Predictions of a model fitted to DFT (not simulated directly)

ML-r²SCAN with HSE06 band edges predicts that YZn/AlGaN2(000-1) (remark: this method failed a lab check) has a Schottky barrier Φn of 1.76 eV.

ML-PBEsol predicts that tetragonal Ta6Sn5 (space group I4/mmm) has a modulus of rigidity (G) of 73 GPa.

ML-HSE06 predicts that amorphous Sr51Si42Al7 oxide (remark: a learned potential made the glass) has a predicted electronic gap counting tail states of 5.22 eV.

ML-r²SCAN+rVV10 gives monolayer phosphorene on Co(10-10) a work of adhesion W_adh for rigid separation of 3.82 J m-2.